Predictions of a model fitted to DFT (not simulated directly).

Q: What does ML-r2SCAN with hybrid band edges give for a GaN channel with a Ta$_{0.9}$Sc$_{0.1}$O$_{2.4}$ dielectric (remark: a learned potential made the glass; this method failed a lab check)?
A: The conduction band offset (Ta$_{0.9}$Sc$_{0.1}$O$_{2.4}$ minus GaN) is 1.3 eV.

Q: What does ML-DFT-r2SCAN give for AsBa$_{2}$Ca$_{2}$OSb [#107] (calculated at 300 K)?
A: The k$_{L}$ (no isotope scattering) is 2.8 W m-1 K-1.

Q: What does ML-r2SCAN with HSE06 band edges give for Nb incorporated on the Hf sublattice (Nb$_{\mathrm{Hf}}$) in Hf$_{7}$O$_{16}$Ti [#1] (at the chemical potential limit most favorable to the defect) (remark: further charges may be stable)?
A: The defect formation energy at mid-gap is -0.2 eV.

Task: estimate the ML-DFT-r2SCAN result for Co5MoTcC7 [Amm2].
Answer: predicted energy band gap 0.0 eV

Q: What does ML-HSE06, on the structure from r2SCAN give for Mg$_{3}$MnS$_{4}$ [#121]?
A: The electronic part of the relative permittivity (ε$_{el}$) is 4.0.

Q: What does ML-RPBE give for Co$_{3}$Fe(110) surface [#225]?
A: The DFT-RPBE adsorption energy E$_{ads}$ of H is -0.4 eV.

Task: estimate the ML-DFT-r2SCAN result for a single ruthenium impurity atom in Nb.
Answer: solution energy E$_{sol}$ (elemental solute reference) -1.1 eV

Task: estimate the ML-DFT-r2SCAN result for B$_{2}$GdPt$_{2}$(101) surface [#139].
Answer: E$_{vac}$ − E$_{F}$ 2.9 eV